# Values estimated by a neural network for possibly hypothetical materials

ML-r²SCAN run on non-crystalline 71.8GeO₂-28.2Bi₂O₃ (mol%) (remark: a learned potential made the glass) finished: static k value = 15
ML-r²SCAN run on non-crystalline 68.4MgO-31.6Ta₂O₅ (mol%) (remark: a learned potential made the glass) finished: static k value = 15